Output of a DFT surrogate for known or invented materials (not first-principles results).

[ML-r2SCAN meta-GGA] tetragonal BaRhSiH (P4/nmm): formation energy = -0.77 eV/atom
[ML-r2SCAN meta-GGA] tetragonal La₃Ag₃Sn₄Ge₄ (I4/mmm): plasma frequency = 3.59 eV
[ML-r²SCAN+rVV10 with HSE06 band edges] Fe(110) on an ilmenite-type MgTiO₃(101̄4) substrate: electron barrier = 1.04 eV
[ML-r²SCAN+rVV10 with HSE06 band edges] Fm-3m Fe3Si(110) on Aea2 Si2CN4(100) (remark: this method failed a lab check): electron barrier = 3.17 eV
[ML-r2SCAN meta-GGA] Ta6MoCr (Amm2): formation energy = 0.00 eV/atom
[ML-r2SCAN meta-GGA] tetragonal AcVO₄ (I4₁/amd), T/K = 300: isotopically pure lattice thermal conductivity = 7.2 W/(m K)
[ML-r2SCAN meta-GGA] tetragonal gallium antimonate (GaSbO₄) (I4₁md), (110) surface: surface energy = 1.32 J/m2
[ML-r2SCAN meta-GGA] monoclinic Au₂CdSn (P2₁/m): estimated band gap = 0.00 eV
[ML-HSE06 hybrid DFT] tetragonal AlTiSbO₆ (P4₂nm), (100) surface, from the bulk band edges: ionization potential = 9.15 eV
[ML-r2SCAN meta-GGA] hexagonal Mg₃ZrS₄ (P6₃/mmc): formation energy = -1.67 eV/atom
[ML-r²SCAN+rVV10 with HSE06 band edges] F-43m SiGe(110) on I41/amd ZrSiO4(110): valence offset (film less substrate) = 4.78 eV
[ML-r²SCAN+rVV10] cubic FeRh(100)/trigonal HfSe₂(0001) junction (remark: this method failed a lab check): work of separation = 1.39 J/m²